Estimates from a network trained on simulations for materials that may not exist.

When orthorhombic Bi12CuAl11O48 (Cmmm) is calculated with ML-DFT-HSE06, the highest magnetic moment on any atom is 0.9 Bohr magnetons.
When hexagonal RuZn2 (P63/mmc) is calculated with ML-DFT-r2SCAN, the highest magnetic moment on any atom is 0.8 Bohr magnetons.
We ran ML-DFT-r2SCAN on TcV2Si (Cmcm) and found that its highest magnetic moment on any atom is 0.5 Bohr magnetons.
We ran ML-DFT-r2SCAN on hexagonal UPd2Al3 (P6/mmm) and found that its highest magnetic moment on any atom is 2.4 Bohr magnetons.
When monoclinic NiGdO2 (P21/m) is calculated with ML-r2SCAN+U, the highest magnetic moment on any atom is 7 Bohr magnetons.
When orthorhombic Sr2Co2SiC (Immm) is calculated with ML-DFT-r2SCAN, the highest magnetic moment on any atom is 0.8 Bohr magnetons.
We ran ML-DFT-r2SCAN on orthorhombic Sr3NiZn3 (Cmcm) and found that its highest magnetic moment on any atom is 0.11 Bohr magnetons.
We ran ML-DFT-r2SCAN on EuPdTiTe5 (Pm) and found that its highest magnetic moment on any atom is 7 Bohr magnetons.